Estimates from a network trained on simulations for real and hypothetical materials

Pd(100)/single-layer PdSe$_2$ contact by ML-r2SCAN+rVV10 with HSE06 band edges (remark: this method failed a lab check) => barrier height Φ$_{Bn}$ 1.0 eV
two-layer Hf$_2$PS$_2$ slab by ML-r2SCAN+rVV10 (remark: this method failed a lab check) => energy per unit area required to separate the layers 0.32 J/m²
Fe(110)/KCl(001) interface by ML-r2SCAN+rVV10 (remark: this method failed a lab check) => reversible work per unit area to separate the interface into two free surfaces 0.4 J/m²
Na$_2$YSbTe$_4$ in P2/m, No. 10, (0 0 1)-oriented surface by ML-r2SCAN+rVV10 => ionization potential (IP) 3.5 eV
Ce(001)/Mg-ended KMgF$_3$(001) interface by ML-r2SCAN+rVV10 with HSE06 band edges => barrier height Φ$_{Bn}$ 2.6 eV
CuTi$_2$S$_4$ in C2/m, No. 12 by ML-r²SCAN => plasma frequency 2.5 eV
ordered Mg$_{0.5}$Zn$_{0.5}$In$_2$O$_4$ in Fdd2, No. 43 by ML-LDA (remark: without LO-TO splitting) => highest phonon wavenumber at q = 0 (without LO–TO splitting) 642 1/cm
melt-quenched amorphous HfO$_2$-MgO-Ta$_2$O$_5$ (molar ratio 58.9:30:11.1) by ML-r2SCAN+rVV10 (remark: a learned potential made the glass) => modulus of elasticity 134 GPa
interface of Ba$_x$Sr$_{1-x}$TiO$_3$ (x = 0.5) with BaHf$_x$Ge$_{1-x}$O$_3$ (x = 0.25) grown on SrTiO$_3$(001) by an ML model of a dielectric-dependent hybrid + SOC (remark: this method failed a lab check) => band offset VBM(Ba$_{0.5}$Sr$_{0.5}$TiO$_3$) − VBM(BaHf$_{0.25}$Ge$_{0.75}$O$_3$) 0.4 eV
SrSi deposited on Ge(111) by ML-r²SCAN => interfacial energy γ -0.1 J/m²
rhombohedral RbNdSe$_2$(10$\bar{1}$4)/tetragonal Ba$_2$OTe(001) interface by ML-r2SCAN+rVV10 with HSE06 band edges (remark: 4f levels left out) => band offset VBM(RbNdSe$_2$) − VBM(Ba$_2$OTe) -0.2 eV
monoclinic Nb$_6$C$_5$(11$\bar{1}$)/scheelite-type CaZnF$_4$(112) contact by ML-r2SCAN+rVV10 with HSE06 band edges (remark: this method failed a lab check) => barrier height Φ$_{Bn}$ 1.5 eV
Ca$_2$Sn$_2$S$_5$ in Cmc2$_1$, No. 36 by ML-r2SCAN+rVV10 => hole effective mass m$_p$* 1.2 m0
LaV(AsO$_4$)$_2$ in C2/m, No. 12 by ML-r2SCAN+U => hole effective mass m$_p$* 13 m0
interface of LaSc$_x$In$_{1-x}$O$_3$ (x = 0.75) with KTa$_x$Nb$_{1-x}$O$_3$ (x = 0.25) grown on GdInO$_3$(001) by an ML model of a dielectric-dependent hybrid + SOC (remark: this method failed a lab check) => band offset CBM(KTa$_{0.25}$Nb$_{0.75}$O$_3$) − CBM(LaSc$_{0.75}$In$_{0.25}$O$_3$) -3.4 eV
interface of In$_{0.1875}$Ga$_{0.8125}$As$_{0.0625}$Sb$_{0.9375}$ with AlAs$_{1-x}$Sb$_x$ (x = 0.625) grown on InP(001) by ML-HSE06 + SOC (remark: this method failed a lab check) => band offset VBM(In$_{0.1875}$Ga$_{0.8125}$As$_{0.0625}$Sb$_{0.9375}$) − VBM(AlAs$_{0.375}$Sb$_{0.625}$) 0.8 eV